Within ML-DFT-r2SCAN, C2NO3Y6 (space group C2/m) is found to have a least unscreened plasma energy over polarisations of 3.64 eV.

AsBiC2Cu4 (space group P-6m2) was studied in ML-DFT-r2SCAN, where its least unscreened plasma energy over polarisations equals 2.51 eV.

Ba4CaSi3 (space group Pmm2) was studied in ML-DFT-r2SCAN, where its least unscreened plasma energy over polarisations equals 0.65 eV.

SeY2Zr (space group R3m) was studied in ML-DFT-r2SCAN, where its least unscreened plasma energy over polarisations equals 1.48 eV.

Within ML-r²SCAN+rVV10, Hf2PdSe2S4 (space group C2/m) is found to have a least unscreened plasma energy over polarisations of 0.37 eV.

Mn3NiSi4Ta16 (space group Fm-3m) was studied in ML-DFT-r2SCAN, where its least unscreened plasma energy over polarisations equals 1.84 eV.

Within ML-DFT-r2SCAN, HfZrZn2Pt2Au2 (space group P63/mmc) is found to have a least unscreened plasma energy over polarisations of 3.56 eV.

Within ML-DFT-r2SCAN, ScZr4Pd5In5 (space group C2/m) is found to have a least unscreened plasma energy over polarisations of 1.70 eV.

W3Sn (space group Cmmm) was studied in ML-DFT-r2SCAN, where its least unscreened plasma energy over polarisations equals 4.01 eV.

Within ML-DFT-r2SCAN, AlIn3Y3Zr3 (space group P4/nmm) is found to have a least unscreened plasma energy over polarisations of 1.46 eV.

Within ML-DFT-r2SCAN, Ir2RuSn3Zn3 (space group P-62m) is found to have a least unscreened plasma energy over polarisations of 3.70 eV.

Within ML-DFT-r2SCAN, BiCCo4Si (space group Cmcm) is found to have a least unscreened plasma energy over polarisations of 2.28 eV.

Within ML-DFT-r2SCAN, B2Hf2Pd (space group P4/mbm) is found to have a least unscreened plasma energy over polarisations of 3.23 eV.

Co3GaZn2 (space group P4/mmm) was studied in ML-DFT-r2SCAN, where its least unscreened plasma energy over polarisations equals 3.28 eV.

Within ML-DFT-r2SCAN, BaGa2Ge2 (space group P-6m2) is found to have a least unscreened plasma energy over polarisations of 1.69 eV.

Within ML-DFT-r2SCAN, Ca2Ga7Ge (space group P-4m2) is found to have a least unscreened plasma energy over polarisations of 2.08 eV.

Sc5Se5Si (space group C2/m) was studied in ML-DFT-r2SCAN, where its least unscreened plasma energy over polarisations equals 2.49 eV.

Ba6Mg5Pt (space group Cmmm) was studied in ML-DFT-r2SCAN, where its least unscreened plasma energy over polarisations equals 2.78 eV.

Within ML-DFT-r2SCAN, Cd2In8Zn (space group P4/mmm) is found to have a least unscreened plasma energy over polarisations of 7.49 eV.

Al2IrLaW16Y2 (space group Cmcm) was studied in ML-DFT-r2SCAN, where its least unscreened plasma energy over polarisations equals 2.16 eV.

Within ML-DFT-r2SCAN, In2Ni9Tb (space group P4/mbm) is found to have a least unscreened plasma energy over polarisations of 2.98 eV.

Ga2La7Rb6Rh5 (space group Cmcm) was studied in ML-DFT-r2SCAN, where its least unscreened plasma energy over polarisations equals 1.11 eV.

Within ML-DFT-r2SCAN, AsCTa6 (space group P-31c) is found to have a least unscreened plasma energy over polarisations of 2.32 eV.

Within ML-r²SCAN+rVV10, Y18Si2GeTe12 (space group I-43m) is found to have a least unscreened plasma energy over polarisations of 1.68 eV.